# Estimates from a network trained on simulations for materials that may not exist (not simulated directly)

ML-HSE06+SOC predicts that the Ga₀.₂₅In₀.₇₅P/CdTe₀.₀₆₂₅S₀.₉₃₇₅ heterojunction on InP(001) (remark: this method failed a lab check) has a conduction band lineup (second layer measured from the first layer) of -0.3 eV.
ML-r2SCAN+U gives BaTbMn₂O₆ (P4₂/m) an enthalpy of formation of -2.8 eV atom⁻¹.